compound	space group	functional	G [GPa]
La<sub>2</sub>N<sub>4</sub>ScZr	Imma, orthorhombic	ML-DFT-r2SCAN	105
Cu<sub>2</sub>GaS<sub>4</sub>Tl	I-42m, tetragonal	ML-DFT-r2SCAN	27.4